Properties predicted by machine learning for materials that may not exist:

When Sr₃PuO₄(OH)₂ in No. 43 is calculated with ML-r2SCAN shifted to the HSE06 gap, the onset of direct absorption at 10 per μm is 4.74 eV.

When I-42m Zr3GeO8(101) on Pnma CaTiO3(010) is calculated with ML-r2SCAN+rVV10 with HSE06 band edges, the conduction offset (film less substrate) is 1.70 eV.

When DyMn₂Rh₂ in No. 139 is calculated with ML-r2SCAN, the interband ε2 (5 eV) is 7.52.

We ran ML-r2SCAN on Ca₁₆Cu₄Ir₉Pt₃ in No. 139 and found that its states at Fermi level with spin-orbit coupling is 0.382 per eV per atom.

When Mg₂Ga₂Ni₃Pt in No. 123 is calculated with ML-r2SCAN, the elastic constant (C66) is 45.4 GPa.

When C₃H₉Cl₂PPt in No. 14 is calculated with ML-r2SCAN+rVV10 shifted to the HSE06 gap, the estimated onset above band gap is 0.115 eV.

We ran ML-r2SCAN on Sr₄In₆O₁₉ in No. 197 and found that its largest longitudinal d is 14.2 pC/N.

We ran ML-HSE06 + spin-orbit coupling on the interface of In₀.₄₃₇₅Al₀.₅Ga₀.₀₆₂₅Sb with InₓGa₁₋ₓSb (x = 0.5) grown on GaAs₀.₆₈₇₅P₀.₃₁₂₅(110) and found that its estimated second layer's gap is 0.190 eV.

When GdTaZn₁₇ in No. 160 is calculated with ML-r2SCAN, the least unscreened plasma energy over polarisations is 3.37 eV.

We ran ML-r2SCAN on Zr5Sn3O in P63/mcm and found that its interband ε2 (2 eV) is 17.7.

When B₆P in No. 166 is calculated with ML-r2SCAN + spin-orbit coupling, the valence spin splitting is 0.00 meV.

When Co₅Zn₂ in No. 15 is calculated with ML-r2SCAN, the least unscreened plasma energy over polarisations is 5.04 eV.

We ran ML-r2SCAN on BaEuTcH₆ in No. 216 and found that its density is 5.68 g/cm³.

When Ca₃MgSc₆Rh₁₈ in No. 160 is calculated with ML-r2SCAN, the interband ε2 (1.5 eV) is 40.7.

We ran ML-HSE06 on a missing O atom (VO) in LiNaO₂ in No. 194 (remark: further charges may be stable) and found that its transition level below conduction band (0/-1) is 1.61 eV.

When Sr at the Ag position (SrAg) in Ag₂HgSnSe₃S in No. 8 (at the chemical potential limit most favorable to the defect) is calculated with ML-r2SCAN+rVV10 with HSE06 band edges (remark: further charges may be stable), the formation energy with Fermi level at valence band top (charge 0) is 1.34 eV.